{"formula": "amorphous SiO2/HfO2 with an oxide layer of 75% Cs and 25% W", "xc": "ML-r²SCAN", "remark": "a learned potential made the glass; this method failed a lab check; the HfO2 is largely crystalline", "Vt shift [V]": -1.72}
{"formula": "a-SiO2/a-HfO2 interface with Yb–Ra oxide interlayer (cation ratio 50:50, total cation dose 3.6×10¹⁴ cm⁻²)", "xc": "ML-r²SCAN", "remark": "a learned potential made the glass; this method failed a lab check; the HfO2 is largely crystalline", "Vt shift [V]": -0.78}
{"formula": "amorphous SiO2/HfO2 with an oxide layer of 75% Li and 25% C", "xc": "ML-r²SCAN", "remark": "a learned potential made the glass; this method failed a lab check; the HfO2 is largely crystalline", "Vt shift [V]": -0.91}
{"formula": "a-SiO2/a-HfO2 heterostructure with a ternary oxide interlayer of 75 cation% Ge and 25 cation% Li", "xc": "ML-r²SCAN", "remark": "a learned potential made the glass; this method failed a lab check; the HfO2 is largely crystalline", "Vt shift [V]": -0.39}